Estimates, from a fitted model

Each compound, then its ML-estimated shear modulus [GPa]
ScRh$_3$O$_{0.5}$C$_{0.5}$: 86
PFe$_{10}$Cr$_2$: 78
CaO2: 56
Pt$_2$Zr$_3$ [P6$_3$/mmc]: 37.8
Ta$_4$C: 114
CsCrTa2O7: 68
Cu$_2$In$_{0.01}$Ge$_{0.99}$Se$_3$: 23.6
Ca$_2$Zr: 15.1